Task: estimate the ML-DFT-r2SCAN result for orthorhombic RbNaMgF4 (Pmc2_1).
Answer: bulk modulus 58 GPa